Predictions of a model fitted to DFT for real and hypothetical materials

[ML-r2SCAN] ZnGa2Si2Ge2N8 (Pc): shear modulus G = 120 GPa